Estimates for ideal, clean interfaces

formula; theory; remark; result
P63/mcm Sc5Si3(10-10) on P4132 Ta3Al2C(110); surrogate r2SCAN+rVV10; -; work of interfacial separation 3.1 J m⁻²
TbTe(100) on a ScGe(111) substrate; surrogate r2SCAN+rVV10; -; work of interfacial separation 1 J m⁻²
IrO2(110) on a Ti2AlC(0001) substrate; surrogate r2SCAN+rVV10; -; work of interfacial separation 5.9 J m⁻²
Th(100) on a Ti6O(0001) substrate; surrogate r2SCAN+rVV10; -; work of interfacial separation 3 J m⁻²
LaRhO3(110) on a MgPdF6(01-12) substrate; surrogate r2SCAN+rVV10; -; work of interfacial separation 2.6 J m⁻²
SrSn(001) on a LaB6(111) substrate; surrogate r2SCAN+rVV10; -; work of interfacial separation 1 J m⁻²
I41md TaP(101) on R-3m CdCl2(0001); surrogate r2SCAN+rVV10; this method failed a lab check: work of separation; work of interfacial separation 0.3 J m⁻²
Fe(110) on top of YSi(111); surrogate r2SCAN+rVV10; this method has passed no lab check, and failed one on pairs that react; work of separation (WoS) 3.1 J m⁻²